Machine-learning estimates, not calculations

| Crystal | Method | Remark | Work of separation [J/m²] |
|---|---|---|---|
| P63/mmc Zn(0001) on Pbam Y4C5(110) | ML-r2SCAN+rVV10 | - | 1.62 |
| CsICl2(01-12) covered by NdGa2(10-11) | ML-r2SCAN+rVV10 | this method failed a lab check: work of separation | 1.54 |
| BaZnOS(010) covered by Cu3Sn(001) | ML-r2SCAN+rVV10 | this method failed a lab check: work of separation | 0.56 |
| Cu6Sn5(001) covered by Pd3B(001) | ML-r2SCAN+rVV10 | - | 2.76 |
| P21/c MoO2(10-1) on Fm-3m Co2MnSi(110) | ML-r2SCAN+rVV10 | - | 1.82 |
| MgH2(110) covered by cubic HfO2(110) | ML-r2SCAN+rVV10 | - | 1.24 |